Calculated results with some random noise added

According to approximate HSE06, a Ti atom occupying an Al lattice site paired with an Y atom occupying an Al lattice site (TiAl–YAl) in corundum (Al$_{2}$O$_{3}$) has an E$_{bind}$ (energy cost of separating the pair) for (Ti$_{\mathrm{Al}}$-Y$_{\mathrm{Al}}$)$^{×}$ from Ti$_{\mathrm{Al}}^{×}$ + Y$_{\mathrm{Al}}^{×}$ of 0.25 eV.

According to approximate HSE06, a Be atom occupying an Al lattice site paired with a Ca atom occupying an Al lattice site (BeAl–CaAl) in wurtzite AlN in P6$_{3}$mc has an E$_{bind}$ (energy cost of separating the pair) for (Be$_{\mathrm{Al}}$-Ca$_{\mathrm{Al}}$)′ from Be$_{\mathrm{Al}}$′ + Ca$_{\mathrm{Al}}^{×}$ of 0.46 eV.